Q: What does ML-DFT (r2SCAN) give for Rb2MnZn2S2O11 (P21/c)?
A: The electronic permittivity is 2.54.

Task: estimate the ML-r2SCAN and r2SCAN+rVV10 result for scandium(III) telluride (No. 70).
Answer: electronic permittivity 11.5

Q: What does ML-r2SCAN and r2SCAN+rVV10 give for NaScTe2 (R-3m)?
A: The electronic permittivity is 7.70.

Task: estimate the ML-DFT (r2SCAN) result for SrBe2Al2N4 (P4/m).
Answer: electronic permittivity by r2SCAN 4.71

Task: estimate the ML-hybrid DFT (HSE06) result for C<sub>5</sub>H<sub>12</sub>ClGaO (No. 14).
Answer: electronic permittivity 2.43

Q: What does ML-hybrid DFT (HSE06) give for ZrRu2O7 (C2/c)?
A: The electronic permittivity is 9.3.

Q: What does ML-hybrid DFT (HSE06) give for magnesium dimolybdate (No. 2)?
A: The electronic permittivity is 3.25.

Q: What does ML-r2SCAN+U and HSE06 give for CuCrMn<sub>2</sub>Sc<sub>4</sub>O<sub>12</sub> (No. 25)?
A: The electronic permittivity is 4.81.

Task: estimate the ML-hybrid DFT (HSE06) result for ZnCaS<sub>3</sub> (No. 2).
Answer: electronic permittivity 5.08

Q: What does ML-r2SCAN+U and HSE06 give for SnKRbO<sub>3</sub> (No. 15)?
A: The electronic permittivity is 2.85.

Task: estimate the ML-DFT (r2SCAN) result for Zr(HPO4)2 (I41cd).
Answer: electronic permittivity 2.72

Q: What does ML-DFT (r2SCAN) give for AgSeO4 (P-1)?
A: The electronic permittivity by r2SCAN is 5.37.